| Formula | Theory | Remark | ΔE$_{form}$ [eV per atom] |
|---|---|---|---|
| amorphous Se$_{0.6}$Ge$_{0.32}$Ga$_{0.08}$ | ML-r2SCAN+D3 | a learned potential made the glass | -0.26 |
| amorphous S$_{0.65}$Se$_{0.18}$Ge$_{0.17}$ | ML-r2SCAN+D3 | a learned potential made the glass | -0.08 |
| amorphous Si76Sr24 oxide | ML-DFT-r2SCAN | a learned potential made the glass | -3.02 |
| amorphous tantalum gallium oxynitride (Ta$_{0.78}$Ga$_{0.22}$O$_{1.164}$N$_{0.744}$) | ML-DFT-r2SCAN | a learned potential made the glass | -1.99 |